Neural-network predictions for known or invented materials (not first-principles results).

ML-HSE06 run on orthorhombic P2 Sb14 Si8 Zn7(012) surface [No. 29], from the bulk band edges finished: ionization potential = 4.83 eV
ML-HSE06 run on rhombohedral Fe1 Mg4 S5(01-12) surface [No. 166], from the bulk band edges finished: ionization potential = 5.55 eV